Properties predicted by machine learning for known or invented materials (not calculations).

compound; symmetry; theory; remark; highest zone-center phonon frequency [cm-1]
K2CuAs; Cmcm; ML-HSEsol; without LO-TO splitting; 286